Output of a DFT surrogate (not simulated directly).

Q: What does ML-r²SCAN give for K2CuVS4 [Fddd]?
A: The high-frequency dielectric constant ε_∞ (r2SCAN) is 4.76.